Al0.62Si0.27Ti0.11O0.991N0.466 glass; ML-r2SCAN+rVV10 (remark: a learned potential made the glass); mean nearest-neighbour bond distance: 1.83 Å
magnesium selenide (MgSe) (space group Pnma); ML-r2SCAN + SOC; conduction band spin splitting parameter αc: 0.000 eV Å
SrLaAuB (space group F-43m); ML-r2SCAN; estimated band gap in the presence of spin-orbit coupling: 0.0 eV
Im-3m Na(110) on Fm-3m PoO2(111); ML-r2SCAN+rVV10; shortest interatomic distance across the interface: 2.2 Å
Bi2 Ir1 La1 Ni1 (space group P4/nmm); ML-r2SCAN; product of bulk resistivity and mean free path (ρ0λ) along the optimal axis: 17 ×10⁻¹⁶ Ω m²
Rh2 Ti1 (space group Pnma); ML-r2SCAN; reflectance dip wavelength: 549 nm
N7 P4 Rb1 (space group Pnma); ML-r2SCAN; modulus of elasticity: 228 GPa
amorphous Hf82Zr18 oxynitride with 35% N; ML-r2SCAN+rVV10 (remark: a learned potential made the glass); mean nearest-neighbour bond distance: 2.13 Å
NaLiC12 (space group P-6m2); ML-r2SCAN; average interband ε₂ between 800 and 2500 nm: 3
Cr1 Ge1 S3 Se1 Tl1 (space group P-1); ML-r2SCAN; dE_g/dP: -41 meV/GPa
Au1 Mn1 P1 Ti1 (space group Pbam); ML-r2SCAN; imaginary part of the interband dielectric function at 2 eV: 19
BaTi4BiP3 (space group P-1); ML-r2SCAN; imaginary part of the interband dielectric function at 1.5 eV: 17
Au1 Cu2 Sn1 Ti1 Y2 (space group Cm); ML-r2SCAN; abs. cross section per particle volume (small sphere in water, 700–1350 nm): 5.1 μm²/μm³
Fe6 Ge1 Te4 (space group P4/nmm); ML-r2SCAN+rVV10; magnetic moment: 0.00 μB per atom
orthorhombic Sb2S3 (100)/orthorhombic Ag2GeO3 (011) junction; ML-r2SCAN+rVV10; interfacial dipole energy: -0.2 eV
Ga1 H1 O4 Si1 Zn1 (space group P2_12_12_1); ML-r2SCAN; index of refraction: 1.7